Estimated by a model fitted to DFT

At the ML-r2SCAN+rVV10 level, c-BN(110)/stannite Cu$_2$CdGeTe$_4$(110) shows a W$_{sep}$ of 0.43 J m⁻². At the ML-r2SCAN+rVV10 level, body-centered tetragonal In(101)/rock-salt LuN(100) (remark: this method failed a lab check: work of separation) shows a W$_{sep}$ of 0.89 J m⁻².